Rough figures, taken from calculations and perturbed at random

[approximate HSE] Si2N2O in Cmc21, no. 36, Fe(i) migration, orthorhombic, q=0, unpaired electrons: 2: migration barrier Em in the [0 0 1] direction = 0.88 eV
[approximate r²SCAN] ZrO2 in P42/nmc, no. 137, Cl(i) migration, tetragonal, q=-1 (remark: The r2SCAN search in the smaller supercell gave a path whose top lies 0.7 eV above this path's highest saddle in that same cell; With this defect the whole of the smaller supercell can distort from the tetragonal structure, and fall in r2SCAN by 1.8 eV; The lowest form's or the saddle's largest moves, in the smaller cell and then in HSE06, add up to over 0.8 Å, so HSE06's value is less sure): migration barrier within the (0 0 1) plane = 1.12 eV